Rough figures, taken from calculations and perturbed at random.

In this work, the migration energy barrier Em parallel to the (0 0 1) plane for indium diffusing interstitially in bulk 2H-MoS2 (P63/mmc, hexagonal, q=+1) (remark: r2SCAN's barrier changed by -0.25 eV from the smaller supercell to the larger, so it may not be converged in the cell's size) at the approximate r2SCAN level is 1.58 eV.
Turning to a scandium–fluorine defect pair (Sc_Ti–F_O) in tetragonal SrTiO3 (remark: sensitive to the host's soft mode; the perfect host can distort, which the reference lacks), the approximate HSE06 binding energy Eb for neutral pair from neutral constituents (isolated defects minus complex) amounts to about 3.0 eV.
The entry for thallium in cobalt at 700 K records the approximate r2SCAN solute segregation energy at the strongest trapping site as about -1.9 eV.
[approximate r2SCAN] The grain boundary segregation free energy for Ni in Cu at 400 K is about 0.38 eV.
Method: approximate r2SCAN with HSE06 band edges; property: Schottky barrier to the conduction band; structure: a ZrNi3/GaN(10-10) Schottky contact (remark: this method failed its lab check); value: 1.39 eV.
When zirconium diffusing interstitially in corundum Al2O3 (R-3c, rhombohedral, q=+4) (remark: 2 of the search's elastic bands or relaxations gave no result, which could hide a lower path) is treated with approximate HSE06, the barrier to long-range migration in three dimensions is 4.14 eV.
Result for monolayer ZrS3 on Pd(110) (remark: the sheet didn't stay whole), approximate r2SCAN+rVV10 level, work of separation without relaxation: 2.24 J m-2.
